Formula & Method & Remark & Interfacial work of separation [J/m2] \\
\hline
film of K (110) on Ca$_3$Ti$_2$O$_7$ (100) & ML-r2SCAN+rVV10 & this method failed a lab check & 0.4 \\
film of BaTiF$_6$ (10$\bar{1}$0) on BaSnO$_3$ (100) & ML-r2SCAN+rVV10 & this method failed a lab check & 0.7 \\
I4/mmm Pt2Si(101) on R-3c Al2O3(01-12) & ML-r2SCAN+rVV10 & this method failed a lab check & 1.0 \\
film of ScGe$_2$ (021) on SrHCl (001) & ML-r2SCAN+rVV10 & this method failed a lab check & 0.3 \\
film of Au (100) on GaAs (110) & ML-r2SCAN+rVV10 & this method failed a lab check & 1.3 \\
film of Si$_3$Ge (112) [diamond structure (110)] on HfS$_3$ (001) & ML-r2SCAN+rVV10 & this method failed a lab check & 0.7 \\
film of PdHg (110) on NiSb (0001) & ML-r2SCAN+rVV10 & this method failed a lab check & 2.6 \\
film of Bi$_2$MgO$_6$ (110) on CdTe (110) & ML-r2SCAN+rVV10 & this method failed a lab check & 1.4 \\
film of Y$_2$O$_3$ (110) on SrTiO$_3$ (100) & ML-r2SCAN+rVV10 & this method failed a lab check & 2.0 \\
film of hexagonal Co (0001) on ZnCN$_2$ (110) & ML-r2SCAN+rVV10 & this method failed a lab check & 1.1 \\
film of InGaP$_2$ (100) [zincblende (110)] on hexagonal La (0001) & ML-r2SCAN+rVV10 & this method failed a lab check & 2.3 \\
film of Sc$_2$C (0001) on ZrSi (010) & ML-r2SCAN+rVV10 & this method failed a lab check & 2.8 \\